Properties predicted by machine learning for real and hypothetical materials.

[ML-RPBE] (1 1 0) IrO6ScSiTi surface in P21: DFT (RPBE) adsorption energy for Cl* = -1.31 eV
[an ML model of the study of adsorption in HSE06 (starting from r2SCAN+rVV10's structures)] (0 0 1) Al4Fe5Zn surface in P4/mmm: DFT-HSE06 adsorption energy of atomic sulfur = -2.18 eV
[an ML model of the study of adsorption in HSE06+D4 (starting from r2SCAN's structures)] In2IrO5 in Pc, (012) surface: OH adsorption energy (HSE06+D4) = -0.14 eV
[ML-RPBE] (30-31) GeNiY surface in P-62m: DFT (RPBE) adsorption energy for N* = -0.66 eV
[ML-RPBE] Ti2CrGe6 in C222, (111) surface: DFT (RPBE) adsorption energy for N* = -0.33 eV
[ML-RPBE] CsCo2S2 in I4/mmm, (110) surface: DFT (RPBE) adsorption energy for N* = 1.26 eV
[ML-RPBE] Pd5CdCu in P4/mmm, (001) surface: DFT (RPBE) adsorption energy for N* = 0.67 eV
[ML-RPBE] (1 0 2) Rh2TiY surface in P4/mmm: DFT (RPBE) adsorption energy for N* = -1.31 eV
[ML-r2SCAN] (10-10) AsPV2 surface in P63/mmc: energy of hydrogen adsorption with the regularized-restored SCAN (r²SCAN) functional = -0.40 eV
[ML-RPBE] (1 0 0) AlMg3 surface in Pm-3m: DFT (RPBE) adsorption energy for H* = -0.15 eV
[ML-RPBE] (1 1 0) Ag2MnSn surface in Fm-3m: DFT (RPBE) adsorption energy for N* = 0.80 eV
[an ML model of the study of adsorption in HSE06 (starting from r2SCAN's structures)] (3 3 1) Cu6GeS8Zn surface in F-43m: DFT-HSE06 adsorption energy of atomic hydrogen = -0.78 eV
[an ML model of the study of adsorption in HSE06+D4 (starting from r2SCAN+rVV10's structures)] (0 1 0) Ge5O4S surface in Imm2: S adsorption energy (HSE06+D4) = 0.52 eV
[ML-RPBE] sodium manganate (Na2MnO4) in Cmcm, (0 0 1) slab: DFT (RPBE) adsorption energy for C* = 3.90 eV
[an ML model of the study of adsorption in HSE06+D4 (starting from r2SCAN's structures)] Ti2Zn in I4/mcm, (211) surface: H adsorption energy (HSE06+D4) = -1.32 eV
[ML-r2SCAN] (0 0 1) SSc5Te4 surface in I4/mmm: energy of hydrogen adsorption with the regularized-restored SCAN (r²SCAN) functional = 0.18 eV
[ML-RPBE] V2CdN in R-3m, (0001) surface: RPBE adsorption energy of CO = -0.20 eV
[an ML model of the study of adsorption in HSE06+D4 (starting from r2SCAN's structures)] LaNi2Pd3 in P6/mmm, (10-10) surface: N adsorption energy (HSE06+D4) = -0.79 eV
[an ML model of the study of adsorption in HSE06+D4 (starting from r2SCAN's structures)] (0 0 1) P2Ru2Sc surface in I4/mmm: CO adsorption energy (HSE06+D4) = -1.30 eV
[ML-RPBE] NPt5Ga2 in Cmmm, (221) surface: DFT (RPBE) adsorption energy for N* = 0.77 eV
[ML-BEEF-vdW, on RPBE's structures] BaCu5In in Pnma, (011) surface: E_ads of OOH (BEEF-vdW) = 1.99 eV
[ML-RPBE] ScZr6Co2 in C2/m, (001) surface: RPBE adsorption energy of H2O = -0.78 eV
[ML-r2SCAN] Ta4CoSi in Cmmm, (021) surface: E_ads of CH3 (r2SCAN) = -0.39 eV
[ML-RPBE] (1 0 1) AsSTm surface in Pnma: RPBE adsorption energy of CO = -0.45 eV